Learned estimates of DFT results for possibly hypothetical materials:

At the ML-r²SCAN level, the (10-11) surface of Ti6Ni6PdC8S8 in R3m shows a r2SCAN-calculated fluorine adsorption energy ΔE_F of -1.28 eV.
According to ML-r²SCAN+rVV10, Cl<sub>4</sub>HgK<sub>2</sub> in Pbam has an effective mass of holes of 2.62 mₑ.
At the ML-r²SCAN+rVV10 level, InCu48Ni4Ge14Sb3 in P-6m2 shows a formation enthalpy of 0.01 eV/atom.
According to ML-r²SCAN+rVV10, amorphous Zn48W23Ga15In14 oxide (remark: a learned potential made the glass) has a mass per unit volume of 6.10 g/cm^3.